{"compound": "strontium fluoride SrF4", "space_group": "P2_1/m", "method": "ML-hybrid DFT (HSE06)", "electronic dielectric constant": 2.9}
{"compound": "yttrium vanadium oxide Y2V4O13", "space_group": "C2/m", "method": "ML-r2SCAN+U", "electronic dielectric constant": 3.9}
{"compound": "ordered Rb0.5K0.5Fe2S3", "space_group": "Amm2", "method": "ML-r2SCAN and r2SCAN+rVV10", "electronic dielectric constant": 5.9}
{"compound": "copper germanate", "space_group": "Pmma", "method": "ML-PBEsol+U", "electronic dielectric constant": 4.0}
{"compound": "Pd(SbF6)2", "space_group": "P-1", "method": "ML-r2SCAN and r2SCAN+rVV10", "electronic dielectric constant": 2.4}
{"compound": "CdAs2(P2O7)2", "space_group": "P-1", "method": "ML-hybrid DFT (HSE06)", "electronic dielectric constant": 2.8}
{"compound": "NiC2S2N2", "space_group": "Pmmm", "method": "ML-hybrid DFT (HSE06)", "electronic dielectric constant": 3.9}
{"compound": "boron diselenide", "space_group": "P1", "method": "ML-r2SCAN and r2SCAN+rVV10", "electronic dielectric constant": 5.8}
{"compound": "lanthanum palladium oxide La2Pd2O7", "space_group": "Fd-3m", "method": "ML-hybrid DFT (HSE06)", "electronic dielectric constant": 7.1}
{"compound": "Zn8Cd4Te9Se3", "space_group": "P4_2/mmc", "method": "ML-hybrid DFT (HSE06)", "electronic dielectric constant": 7.0}
{"compound": "potassium magnesium hydride K3MgH5", "space_group": "Pnnm", "method": "ML-DFT (r2SCAN)", "electronic dielectric constant": 2.7}
{"compound": "OsSeS", "space_group": "P-421c", "method": "ML-DFT (r2SCAN)", "optical dielectric constant calculated with r2SCAN": 16}